# Output of a DFT surrogate for materials that may not exist (not first-principles results)

ML-DFT-HSE06 gives TiNbBO6 (P-421m) a predicted band gap of 3.40 eV.
ML-DFT-HSE06 predicts that tetragonal strontium molybdenum nitride Sr$_{3}$Mo$_{2}$N$_{6}$ (I4/mmm, tetragonal) has a predicted band gap of 0.00 eV.
ML-HSEsol predicts that rhombohedral lutetium yttrium germanide LuY$_{3}$Ge$_{3}$ (R3c, rhombohedral) has a predicted band gap of 0.00 eV.
ML-DFT-HSE06 gives rhombohedral YBO$_{3}$ (R32, rhombohedral) a predicted band gap of 6.78 eV.
ML-DFT-HSE06 predicts that rhombohedral cesium copper fluoride CsCuF$_{3}$ (R$\bar{3}$m, rhombohedral) has a predicted band gap of 4.24 eV.
ML-HSEsol predicts that triclinic KCu$_{15}$InGa$_{8}$Fe$_{7}$Te$_{32}$ (P1, triclinic) has a predicted band gap of 0.64 eV.
ML-HSE06 with spin-orbit coupling predicts that In3Ga21Sn8Bi16 (Fmm2) has a predicted band gap of 0.00 eV.
ML-DFT-HSE06 predicts that tetragonal Ba$_{3}$Cu$_{2}$Sc$_{2}$P$_{2}$O$_{5}$ (I4/mmm, tetragonal) has a predicted band gap of 0.00 eV.
ML-G0W0 with spin-orbit coupling predicts that Ba4Sr3Si4As3P7 (R-3c) has a predicted band gap of 2.04 eV.
ML-DFT-HSE06 gives triclinic Na$_{3}$Ti$_{3}$NbOF$_{19}$ (P$\bar{1}$, triclinic) a predicted band gap of 3.96 eV.
ML-DFT-HSE06 predicts that monoclinic thallium tantalum sulfide TlTaS$_{4}$ (C2/c, monoclinic) has a predicted band gap of 1.65 eV.
ML-GW (G0W0 from r²SCAN) predicts that orthorhombic gallium oxide GaO (Immm, orthorhombic) has a predicted band gap of 3.70 eV.